Surrogate-model predictions

Crystal	Method	Remark	Work of separation [J/m^2]
Cmcm ZrGe2(010) on Im-3m K(111)	ML-predicted r2SCAN+rVV10	-	1.24
Fm-3m NbC(100) on P42/nmc HfO2(101)	ML-predicted r2SCAN+rVV10	this method failed a lab check: work of separation	1.46
film of cubic Ag₂O(100) on cubic GaN(110)	ML-predicted r2SCAN+rVV10	-	2.4
film of tetragonal Ba₃In₂O₆(001) on orthorhombic AlO₂H(100)	ML-predicted r2SCAN+rVV10	-	0.82
film of tetragonal TmOI(001) on rhombohedral MgCN₂(112̄0)	ML-predicted r2SCAN+rVV10	-	0.25
film of W(110) [Im3̄m] on tetragonal Rb₂HgO₂(101)	ML-predicted r2SCAN+rVV10	this method failed a lab check: work of separation	0.27
Fm-3m PtIn2(110) on Pnma CaTiO3(100)	ML-predicted r2SCAN+rVV10	this method failed a lab check: work of separation	0.73
Sn(100)/Ti-terminated Ti₂SC(0001) interface	ML-predicted r2SCAN+rVV10	this method has passed no lab check, and failed one on pairs that react	3.47
film of cubic FeCo(110) on tetragonal CoSn₂(110)	ML-predicted r2SCAN+rVV10	-	2.88
film of cubic TiIr₃(110) on cubic TbMg(100)	ML-predicted r2SCAN+rVV10	-	4.44
film of tetragonal Fe₂B(101) on monoclinic HgCdO₂(111̄)	ML-predicted r2SCAN+rVV10	this method failed a lab check: work of separation	1.9
film of orthorhombic P(010) on cubic LiZnN(100)	ML-predicted r2SCAN+rVV10	-	0.71